Estimates, from a fitted model

# ML-estimated enthalpy of formation from the elements [eV/atom]; ML-estimated θ_D [K]
Mo2Pb 0.28 264
GdCo0.2Ni0.8O2.968 -2.52 428
Pt3Se -0.08 191
AlFO -3.73 828
OSi2 -1.06 527
Fe16NiN5 -0.08 361
Cd3H2Br6Cl2 -0.96 144
AsBi -0.04 173
PrB5.7S0.3 -0.56 712
Pt8S -0.01 214
Cr9Ga3Pd2 -0.15 411
Ca7Zr2Pb3O17 -2.75 436
Cr2GeO4 (Fd-3m) -2.06 500
Ga2Pt3 (P63/mmc) -0.59 266
Ti4Cu2O11 -2.57 569
Na6Li3In2Cl15 -1.89 233
GdSb2HO6 -2.07 355
TaTi -0.02 188
VPt5 -0.22 276
LuFe (Pm-3m) -0.10 257
Ba2BrN -1.52 187
Zr3As11 -0.60 347
CoCd 0.12 273
ordered Al0.25In0.75 -0.01 146